Machine-learning estimates, not calculations

With ML-r2SCAN+rVV10, we obtain for V3Sb(110) (Pm-3n) grown on AlF3(01-12) (R-3c) (remark: this method failed a lab check: work of separation) an interfacial work of separation of 1.04 J m⁻².

With ML-r2SCAN+rVV10, we obtain for PaN(100) (Fm-3m) grown on W2C(111) (Pbcn) an interfacial work of separation of 3.5 J m⁻².

Calculations on the InTaO4(−111)–Os(0001) interface with ML-r2SCAN+rVV10 (remark: this method failed a lab check: a work of adhesion's change between two substrates) yield an interfacial work of separation of 1.55 J m⁻².

Calculations on P4/mmm Sr2Nb5O9(001) on Fm-3m LiF(100) with ML-r2SCAN+rVV10 (remark: this method failed a lab check: work of separation) yield an interfacial work of separation of 0.99 J m⁻².

Calculations on ZrTe(10-10) (P-6m2) grown on LaRu2(111) (Fd-3m) with ML-r2SCAN+rVV10 yield an interfacial work of separation of 1.64 J m⁻².

Calculations on AuSn(0001) (P6_3/mmc) grown on GaSe(0001) (P-6m2) with ML-r2SCAN+rVV10 (remark: this method failed a lab check: work of separation) yield an interfacial work of separation of 0.42 J m⁻².

With ML-r2SCAN+rVV10, we obtain for I41/amd Sn(101) on Pm-3m HoTl(111) an interfacial work of separation of 1.91 J m⁻².

With ML-r2SCAN+rVV10, we obtain for TbHg(110) (Pm-3m) grown on Sr2PdO3(001) (Immm) (remark: this method failed a lab check: work of separation) an interfacial work of separation of 1.42 J m⁻².